{"formula": "In0.5Ga0.5P/In0.25Ga0.75As on InP(001)", "xc": "ML-HSE06 with spin–orbit coupling", "remark": "this method failed a lab check", "valence band step from In0.25Ga0.75As to In0.5Ga0.5P [eV]": -0.34}
{"formula": "tetragonal SrHBr (001)/orthorhombic Na2PtO2 (011) interface", "xc": "ML-r²SCAN+rVV10", "remark": "this method failed a lab check", "interfacial work of separation [J m⁻²]": 0.27}
{"formula": "Ra3Sc2O5S", "sg": "P4/mmm", "case": "Ra_i migration, ion charge: 2, path: the easiest", "xc": "ML-HSE06 on a learned potential's paths", "migration barrier E_m [eV]": 0.17}
{"formula": "Li18BeCl20", "sg": "P-42m", "case": "(212) surface, from the bulk band edges", "xc": "ML-HSE", "E_vac − E_VBM [eV]": 8.24}
{"formula": "CdP2O6", "sg": "C2/c", "case": "(100) surface, from the bulk band edges", "xc": "ML-r²SCAN", "E_vac − E_VBM [eV]": 8.57}
{"formula": "amorphous arsenic-antimony-selenium-sulfur (26 at.% As, 30 at.% Sb, 31 at.% Se and 13 at.% S)", "xc": "ML-r²SCAN with HSE06's shift", "remark": "a learned potential made the glass; this method failed a lab check", "predicted Tauc gap [eV]": 1.13}
{"formula": "cubic K2SiF6 (111)/orthorhombic CsCuO (110) junction", "xc": "ML-r²SCAN+rVV10 with HSE06 band edges", "valence band step from CsCuO to K2SiF6 [eV]": -6.82}
{"formula": "Na2Pd7O14", "sg": "P41", "xc": "ML-r²SCANh", "formation energy [eV per atom]": -0.68}
{"formula": "palladium (Pd)", "sg": "Fm-3m", "case": "dilute solid solution of cobalt", "xc": "ML-r²SCAN", "enthalpy of dissolution of the solute from its elemental form [eV]": -0.13}
{"formula": "P4/mmm Ba2Nb5O9(001) on I-42d CuGaSe2(101)", "xc": "ML-r²SCAN+rVV10", "remark": "this method failed a lab check", "interfacial work of separation [J m⁻²]": 0.84}
{"formula": "CaThPd6B", "sg": "R3m", "case": "(0001) surface plane", "xc": "ML-r²SCAN", "surface energy γ [J m⁻²]": 1.22}
{"formula": "crystalline Hf3WC4 in contact with amorphous HfO2", "xc": "ML-r²SCAN", "remark": "a learned potential made the glass", "unrelaxed W_sep [J m⁻²]": 2.05}
{"formula": "Ti4ON3", "sg": "C2/m", "xc": "ML-r²SCAN", "predicted energy gap [eV]": 0.00}
{"formula": "monoclinic La2Si2O7 (001)/hexagonal InN (11-20) junction", "xc": "ML-r²SCAN+rVV10 with HSE06 band edges", "valence band step from InN to La2Si2O7 [eV]": -1.84}
{"formula": "junction between β-(AlxGa1−x)2O3 (x = 0.375) and β-(AlxGa1−x)2O3 (x = 0.625), strained to β-Al0.25Ga1.75O3 (010)", "xc": "an ML model of a dielectric-dependent hybrid with spin–orbit coupling", "remark": "this method failed a lab check", "conduction band step from β-Al0.75Ga1.25O3 to β-Al1.25Ga0.75O3 [eV]": 0.52}
{"formula": "rubidium hexaiodotellurate(IV) (Rb2TeI6)", "sg": "P-31m", "case": "(10-11) surface plane", "xc": "ML-r²SCAN+rVV10", "surface energy γ [J m⁻²]": 0.16}
{"formula": "ZnGaO(AlO3)", "sg": "Pnma", "case": "(210) surface plane", "xc": "ML-r²SCAN", "E_vac − E_VBM [eV]": 6.48}
{"formula": "Au5Sn3W", "sg": "P63/mcm", "case": "(0001) surface plane", "xc": "ML-r²SCAN", "work function [eV]": 4.54}
{"formula": "TiN (001) coating on Sc2Si2O7 (111)", "xc": "ML-r²SCAN+rVV10", "remark": "this method failed a lab check", "interfacial work of separation [J m⁻²]": 1.02}
{"formula": "LaZn4/GaAs (001) interface", "xc": "ML-r²SCAN with HSE06 band edges", "remark": "this method failed a lab check", "n-type barrier height [eV]": 0.35}
{"formula": "RuAl (110) coating on ZnO (10−10)", "xc": "ML-r²SCAN+rVV10 with HSE06 band edges", "n-type barrier height [eV]": -0.01}
{"formula": "LiAl2O4H", "sg": "R-3m", "xc": "ML-HSE", "predicted energy gap [eV]": 7.81}
{"formula": "junction between β-(InxGa1−x)2O3 (x = 0.125) and β-(InxGa1−x)2O3 (x = 0.25), strained to β-Al0.75Ga1.25O3 (001)", "xc": "an ML model of a dielectric-dependent hybrid with spin–orbit coupling", "remark": "this method failed a lab check", "valence band step from β-In0.5Ga1.5O3 to β-In0.25Ga1.75O3 [eV]": -0.14}
{"formula": "amorphous Al72Si20Ti8 oxide", "xc": "ML-HSE", "remark": "a learned potential made the glass", "predicted bandgap with tail states [eV]": 4.55}